# A fitted model's guesses

formula; space group; system; functional; remark; result
C3H4BrCdN3S; No. 14; (11-2) surface plane; ML-r2SCAN; -; ionisation energy 6.5 eV
amorphous SiO2/HfO2 gate stack with GdO_x dipole layer; -; -; ML-r2SCAN; "a learned potential made the glass; this method failed a lab check; the HfO2 is largely crystalline"; threshold voltage shift -0.45 V
amorphous Si11Ge4Te52Se33; -; -; an ML model of a learned potential; -; mass per unit volume 4.7 g cm⁻³
ZrMo2 on top of AlGaN2(000-1); -; -; ML-r2SCAN with HSE06 band edges; this method failed a lab check; Schottky barrier Φn 1.1 eV
monolayer PtS2 on Au(111); -; -; ML-r2SCAN+rVV10 with HSE06 band edges; this method failed a lab check; Schottky barrier Φn 0.9 eV
AlFe; No. 123; (101) surface plane; ML-r2SCAN+rVV10; -; work function 4.7 eV
CaPtSr3; No. 8; (310) surface plane; ML-r2SCAN; -; work function 2.6 eV
F6PtZn; No. 148; vanadium incorporated on the F sublattice; ML-HSE06; further charges may be stable; (0/-) acceptor level above the valence band 3.7 eV
CoLa2O4; Imma; -; ML-r2SCAN+U; -; rigidity modulus 41 GPa
cubic Ba2MgWO6(100) deposited on hexagonal ZnO(11-20); -; -; ML-r2SCAN+rVV10 with HSE06 band edges; -; VBO (film − the substrate) -0.6 eV
RuSb on top of Si(111); -; -; ML-r2SCAN with HSE06 band edges; this method failed a lab check; Schottky barrier Φn 0.5 eV
FK2NbO3; No. 107; (110) surface plane; ML-r2SCAN; -; surface energy γ 0.7 J m-2